Estimates for ideal, clean interfaces

| Compound | Theory | Remark | Ideal work of separation [J m-2] |
|---|---|---|---|
| P6₃/mmc PtSn(101̄1)/I4̄2d CuBS₂(103) interface | ML-r²SCAN+rVV10 | this method failed a lab check: work of separation | 1.27 |
| P6₃/mmc La(0001)/F4̄3m YNiBi(100) interface | ML-r²SCAN+rVV10 | this method failed a lab check: work of separation | 1.94 |
| P4₂/mnm Ti₂N(111)/I4₁/amd Mg₂NF(101) interface | ML-r²SCAN+rVV10 | this method failed a lab check: work of separation | 1.4 |
| P6₃/mmc Ti(101̄0)/Pnma IrGe(001) interface | ML-r²SCAN+rVV10 | - | 4.6 |
| Pbcm TlF(100)/4H SiC(112̄0) interface | ML-r²SCAN+rVV10 | - | 0.62 |
| I4/mcm Ir3Si(101) on Fm-3m Mg2Sn(110) | ML-r²SCAN+rVV10 | this method failed a lab check: work of separation | 2.86 |
| I4₁md NbAs(001)/Pca2₁ ZrO₂(110) interface | ML-r²SCAN+rVV10 | this method failed a lab check: work of separation | 2.19 |
| Cmcm TaB(111)/Pm3̄m NbIr₃(100) interface | ML-r²SCAN+rVV10 | - | 5.87 |
| P6₃mc Ru₇B₃(0001)/P6₃/mmc Li₃P(101̄0) interface | ML-r²SCAN+rVV10 | this method failed a lab check: work of separation | 2.64 |
| P6/mmm HfB₂(101̄1)/P6₃mc MgTe(101̄0) interface | ML-r²SCAN+rVV10 | this method failed a lab check: work of separation | 1.16 |
| Pm3̄m TbZn(110)/I4/mcm Zr₂Ni(101) interface | ML-r²SCAN+rVV10 | - | 2.72 |
| Fm3̄m SrCl₂(111)/R3̄m RbLaS₂(0001) interface | ML-r²SCAN+rVV10 | - | 0.14 |
| P3̄m1 CaZn₂P₂(101̄1)/F4̄3m InSb(110) interface | ML-r²SCAN+rVV10 | - | 0.39 |
| Pm-3m NiAl(110) on P6/mmm La10Si8O3(10-10) | ML-r²SCAN+rVV10 | - | 2.12 |
| P4₁32 Nb₃Al₂C(100)/Pm3̄m TiRe(100) interface | ML-r²SCAN+rVV10 | - | 6.49 |
| P4/nmm InBi(001)/Pm3̄m Ca₃SnO(100) interface | ML-r²SCAN+rVV10 | this method failed a lab check: work of separation | 0.88 |
| Im3̄m V(111)/R3̄m Sb(0001) interface | ML-r²SCAN+rVV10 | - | 2.98 |
| Fm-3m ThN(100) on Fm-3m Ni(100) | ML-r²SCAN+rVV10 | - | 3.1 |
| P4₂/mnm MoO₂(100)/Pnma CoB(110) interface | ML-r²SCAN+rVV10 | - | 1.95 |
| P6₃/mmc PdTe(0001)/P6₃/mmc Ta₃AlC₂(0001) interface | ML-r²SCAN+rVV10 | - | 3.38 |
| Cmcm BaPdS₂(110)/Pm3̄m Na₃OCl(110) interface | ML-r²SCAN+rVV10 | - | 0.73 |
| I4/mmm Sr4As2O(001) on F-43m AgI(110) | ML-r²SCAN+rVV10 | - | 0.86 |
| Fd3̄m YIr₂(110)/F4̄3m InSb(110) interface | ML-r²SCAN+rVV10 | this method failed a lab check: work of separation | 2.51 |
| Fm3̄m Ag(111)/Fd3̄m Bi₂Ir₂O₇(111) interface | ML-r²SCAN+rVV10 | - | 1.29 |